# ML estimates

[ML-r²SCAN] Pb2Mg3Ba in C2/m: modulus of rigidity (G) = 21.1 GPa